Estimates, from a fitted model

Columns: ML-estimated photoelectric work function [eV]; ML-estimated Debye temperature [K]
Si₀.₀₈Al₀.₉₂ 4.2, 438
CH6NGeCl3 5.0, 213
La₃Lu₃CrBiO₁₂ 3.9, 378
Mn0.59Cr0.41C 4.3, 775
C₂Zr₃ 3.3, 505
Ge₂SO₄ (P3̄m1) 5.8, 344
SnSb₂Te₃.₉₉S₀.₀₁ 5.0, 167
Li₀.₀₉₅K₀.₀₀₅MnO₂ 6.7, 559